Estimated by a model fitted to DFT

ML-HSE gives Ag on Si's site next to Pt on Si's site in diamond cubic Si (space group Fd-3m) a binding energy (positive if they attract) (Ag_Si(0) + Pt_Si(+1) → Ag_Si–Pt_Si(+1)) of 1.46 eV.
ML-predicted HSE predicts that a Lu atom occupying an Al lattice site adjacent to a Sn atom occupying an Al lattice site in corundum (alumina) has a binding energy (positive if they attract) (Fermi level at the conduction band's bottom) of 0.46 eV.
ML-estimated HSE gives a Fe atom occupying an Al lattice site adjacent to an Al-site vacancy in w-aluminum nitride a binding energy (positive if they attract) (Fe_Al(0) + v_Al(0) → Fe_Al–v_Al(0)) of 0.27 eV.
ML-predicted HSE gives a B atom occupying a Si lattice site adjacent to an In atom occupying a C lattice site in 4H-silicon carbide a binding energy (positive if they attract) (between neutral defects) of 2.98 eV.